* monolayer α-In2Se3 (octahedral In down) on Pd(100): ML-r2SCAN+rVV10 with HSE06 band edges (remark: this method failed a lab check) Schottky barrier Φn -0.15 eV
* La6PtSb2 (P-62m), (21-31) surface: ML-r2SCAN+rVV10 work function 2.91 eV
* HoCuZn (P-62m, No. 189): ML-DFT (r2SCAN) ΔHf -0.36 eV/atom
* Ni (Fm-3m, No. 225), single gallium impurity atom: ML-DFT (r2SCAN) solution energy relative to the elemental solute -0.98 eV